Estimated by a model fitted to DFT

bcc Mo (110) deposited on cubic AgBr (111) by ML-predicted r2SCAN+rVV10 (remark: this method failed a lab check: work of separation) => interfacial work of separation 1.6 J m-2
CaCu5-type YCo5 (10-10) deposited on trigonal NiTe2 (0001) by ML-predicted r2SCAN+rVV10 => interfacial work of separation 2.4 J m-2
hexagonal NbN (10-10) deposited on C15 NdPt2 (111) by ML-predicted r2SCAN+rVV10 => interfacial work of separation 2.4 J m-2
hexagonal MgTe (10-10) deposited on hexagonal LiO (10-10) by ML-predicted r2SCAN+rVV10 => interfacial work of separation 0.6 J m-2
bcc Nb (100) deposited on A15 Nb3Te (100) by ML-predicted r2SCAN+rVV10 => interfacial work of separation 4.3 J m-2
Fd-3m YPt2(111) on Pm-3m YbIn(110) by ML-predicted r2SCAN+rVV10 => interfacial work of separation 2.9 J m-2
Au (001) on a LaAlO3 (10−14) (rhombohedral perovskite type) substrate by ML-predicted r2SCAN+rVV10 (remark: this method failed a lab check: a work of adhesion's change between two substrates) => interfacial work of separation 0.9 J m-2
fcc Cu (111) deposited on orthorhombic SnS (100) by ML-predicted r2SCAN+rVV10 (remark: this method failed a lab check: work of separation) => interfacial work of separation 1.2 J m-2
La (001) on a Ti-terminated Ti2AlN (0001) (211 MAX type) substrate by ML-predicted r2SCAN+rVV10 (remark: this method has passed no lab check, and failed one on pairs that react) => interfacial work of separation 2.7 J m-2
bcc Ta (110) deposited on orthorhombic Ag3Sn (001) by ML-predicted r2SCAN+rVV10 => interfacial work of separation 3.1 J m-2
D022 NbGa3 (001) deposited on α-B6O (01-12) by ML-predicted r2SCAN+rVV10 (remark: this method failed a lab check: work of separation) => interfacial work of separation 2.8 J m-2
R-3m Ti5Al2C3(0001) on P-3m1 HfSe2(0001) by ML-predicted r2SCAN+rVV10 (remark: this method failed a lab check: work of separation) => interfacial work of separation 2 J m-2
chalcopyrite ZnSnSb2 (101) deposited on cubic TbNiSb (110) by ML-predicted r2SCAN+rVV10 => interfacial work of separation 1.4 J m-2
fcc Cu (110) deposited on WC-type MoP (0001) by ML-predicted r2SCAN+rVV10 => interfacial work of separation 3.9 J m-2
Ni(111) on B-ended W2B(001) (CuAl2 structure) by ML-predicted r2SCAN+rVV10 (remark: this method has passed no lab check, and failed one on pairs that react) => interfacial work of separation 4.7 J m-2
Pd (001) on a MgSiN2 (100) (β-NaFeO2 type) substrate by ML-predicted r2SCAN+rVV10 (remark: this method failed its lab check) => interfacial work of separation 2.4 J m-2
cubic TbHg (100) deposited on AuCu3-type TmIn3 (100) by ML-predicted r2SCAN+rVV10 => interfacial work of separation 2.4 J m-2
Fm-3m Co2MnSi(110) on Fm-3m TbTe(100) by ML-predicted r2SCAN+rVV10 => interfacial work of separation 1.9 J m-2
orthorhombic CaTiO3 (010) deposited on tetragonal BiOF (001) by ML-predicted r2SCAN+rVV10 => interfacial work of separation 1.5 J m-2
tetragonal TaMoN (001) deposited on cubic ScAs (100) by ML-predicted r2SCAN+rVV10 => interfacial work of separation 1.3 J m-2
wolframite InNbO4 (110) deposited on antiperovskite K3OI (100) by ML-predicted r2SCAN+rVV10 => interfacial work of separation 1.6 J m-2
trigonal SiTe2 (0001) deposited on β-Mo2N (101) by ML-predicted r2SCAN+rVV10 => interfacial work of separation 2.9 J m-2
I41/amd CaCrO4(110) on Pm-3m Na3OCl(100) by ML-predicted r2SCAN+rVV10 => interfacial work of separation 0.8 J m-2
P3121 BiPO4(10-10) on Fm-3m RbBr(110) by ML-predicted r2SCAN+rVV10 => interfacial work of separation 0.4 J m-2